CoGa6Rh5 [Immm, #71]
functional: ML-r2SCAN
E_form: -0.64 eV/atom

B2O6W [Cmmm, #65]
functional: ML-r2SCAN
shear modulus: 58 GPa

Ti (0001)/Nb2O5 (111) stack
functional: ML-r2SCAN+rVV10 with HSE06 band edges
n-SBH: 0.33 eV

C12H13ClO [Cc]
functional: ML-HSE06
high-frequency relative permittivity: 2.77

Ti0.78Bi0.22O1.89 glass
functional: ML-r2SCAN+rVV10
remark: a learned potential made the glass
energy of formation ΔEf: -2.94 eV/atom

(021) Cu5O6 surface [C2/m, #12]
functional: ML-r2SCAN
work function: 6.09 eV

interface between Al2O3 and InGaSb2
functional: ML-r2SCAN with hybrid band edges
remark: a learned potential made the glass; this method failed a lab check
conduction band offset (Al2O3 minus InGaSb2): 3.06 eV

BeF4LiNa [Pnma, #62]
functional: ML-HSE06
high-frequency relative permittivity: 1.86

Ag2S3SeSnZn [Cm, #8]
functional: ML-r2SCAN
bulk modulus B: 59 GPa

In0.5Ga0.5As/Al0.25Ga0.75As interface, strained to InP (110)
functional: ML-HSE06 + SOC
remark: this method failed a lab check
conduction band lineup (Al0.25Ga0.75As measured from In0.5Ga0.5As): 0.23 eV

ThSe2 [Pnma]
functional: ML-r2SCAN
electron effective mass m*: 0.67 m_e

Bi15GdMo8Se40 [P1, #1]
functional: ML-HSE06
estimated E_gap: 0.85 eV

Sr2In2O5 (100) [Ima2] with a ZrSi2 (010) [Cmcm] overlayer
functional: ML-r2SCAN+rVV10 with HSE06 band edges
remark: this method failed a lab check
n-SBH: 0.23 eV

Ti5Al6Te2P3S2 [P21/c]
functional: ML-r2SCAN
bulk modulus B: 73 GPa

amorphous Ta54Al28La18 oxide
functional: ML-HSE06
remark: a learned potential made the glass
estimated Eg including tail states: 4.98 eV

(301) GaInSn surface [Pnma, #62]
functional: ML-r2SCAN
work function: 4.07 eV

ZrSe3 (001) [P2_1/m] with an InGaSb2 (001) [P-4m2] [zincblende (100)] overlayer
functional: ML-r2SCAN+rVV10
remark: this method failed a lab check
W_sep: 0.36 J/m²

Hf0.45Si0.28Te0.11Se0.16 glass
functional: ML-r2SCAN+rVV10
remark: a learned potential made the glass
energy of formation ΔEf: -0.72 eV/atom

Pd5Sc3 [Cmmm, #65], neutral vacant Sc site, under scandium-rich conditions
functional: ML-r2SCAN
defect formation energy: 2.71 eV

BaGa2O8Si2 [C2/c, #15]
functional: ML-r2SCAN
ε_elec from r2SCAN: 2.67

Au4GeRuTiV [P-6m2, #187]
functional: ML-r2SCAN
plasma frequency: 2.86 eV

Ni (111)/CaTiO3 (100) stack
functional: ML-r2SCAN+rVV10 with HSE06 band edges
n-SBH: 0.24 eV

amorphous Se64Y36 oxynitride with 8% N
functional: an ML model of a learned potential
density ρ: 4.20 g cm⁻³

Cu6TiCrSe8 [Amm2]
functional: ML-r2SCANh
estimated E_gap: 0.59 eV